Estimates, from a fitted model

Columns: ML-estimated highest phonon frequency [cm⁻¹]; ML-estimated Debye temperature [K]
P2/c Te4PdS, 271, 174
Pbca Rb3Na2BaCF3, 489, 210
Na2Sc3O8, 804, 555
Nb3FeSe6, 301, 268
Br2O5, 895, 222
Y4Ba3O9, 660, 392
Li2PtO2, 617, 345
GaAs0.17P0.83, 379, 420
Ta24Si136, 444, 570
SbCoO3, 686, 438
MnO6Cl2, 1129, 242
GdSeI, 205, 156
Cs2H12Se2FeO14, 2634, 247
ZnSr2SeO6, 773, 420
PtNi2Li2, 420, 308
CdTe2Cl, 212, 153
CrLi3F6, 641, 518
CuSr(SO4)2, 1283, 390
WCeC2, 852, 359
W2LaKS4O4, 830, 234